Rough figures, taken from calculations and perturbed at random.

The entry for the AlAs–AlGaAs (62.5% Al) heterointerface, (110) orientation, at the in-plane lattice constant of GaAs records the approximate HSE06 with spin–orbit coupling VBO (AlAs − Al₀.₆₂₅Ga₀.₃₇₅As) as -0.2 eV.
In this work, the impurity transfer energy from bulk GaN to bulk In₀.₂₅Ga₀.₇₅N for Sn substituting for Ga or In at the In₀.₂₅Ga₀.₇₅N/GaN(0001) interface (2.85 x 10^14 cm^-2) at the approximate r²SCAN level is -0.24 eV.
The VBO (GeS − Sb₂Te₃) that approximate r2SCAN+rVV10 with HSE06 band edges assigns to GeS(100) deposited on Sb₂Te₃(0001) is -0.4 eV.
Property: complex binding energy (neutral defects, positive if bound); system: a Mg_Ga-S_As pair in zincblende gallium arsenide; approximate HSE value: 2.65 eV.
Density functional theory with approximate HSE puts the (+2/+1) thermodynamic transition level below the conduction band edge for a Mg_Al-V_O pair in rhombohedral lanthanum aluminate at about 5.1 eV.
